- AlAs–ZnTe₀.₅₆₂₅S₀.₄₃₇₅ heterointerface on a (001) GaAs₀.₁₈₇₅P₀.₈₁₂₅ substrate: ML-HSE06 + spin-orbit coupling (remark: this method failed a lab check) electron barrier from the first layer into the second 0.37 eV